Surrogate-model predictions

| compound | method | remark | separation work [J m⁻²] |
|---|---|---|---|
| P42/mnm RuIn3(101) on F-43m AlAs(110) | ML-estimated r2SCAN+rVV10 | - | 1.42 |
| SrMg (100) (Pm-3m)/Mo5Si3 (100) (I4/mcm) stack | ML-estimated r2SCAN+rVV10 | - | 2.69 |
| P-4m2 Si3Ge(112) [diamond structure (110)] on F-43m SiGe(110) | ML-estimated r2SCAN+rVV10 | - | 3.32 |
| CdSnAs2 (100) (I-42d)/InAs (100) (F-43m) stack | ML-estimated r2SCAN+rVV10 | - | 1.4 |
| YP (100) (Fm-3m)/LaCuOS (001) (P4/nmm) stack | ML-estimated r2SCAN+rVV10 | this method failed a lab check: work of separation | 1.9 |
| RbSmO2 (10-11) (R-3m)/MgAl2Se4 (0001) (R-3m) stack | ML-estimated r2SCAN+rVV10 | - | 0.23 |
| AlInP2 (112) (P-4m2) [zincblende (110)]/KI (110) (Fm-3m) stack | ML-estimated r2SCAN+rVV10 | - | 0.35 |
| Au (100) (Fm-3m)/SrHg (111) (Pm-3m) stack | ML-estimated r2SCAN+rVV10 | - | 2.08 |
| MgTe2O5 (110) (Pbcn)/SiC (110) (F-43m) stack | ML-estimated r2SCAN+rVV10 | - | 1.7 |
| LaCd (110) (Pm-3m)/MoB2 (01-12) (R-3m) stack | ML-estimated r2SCAN+rVV10 | - | 2.74 |
| PtTe (0001) (R-3m)/InGaO3 (0001) (P6_3/mmc) stack | ML-estimated r2SCAN+rVV10 | this method failed a lab check: work of separation | 0.36 |
| P-62m TaN(10-10) on Pm-3m HoHg(111) | ML-estimated r2SCAN+rVV10 | - | 3.5 |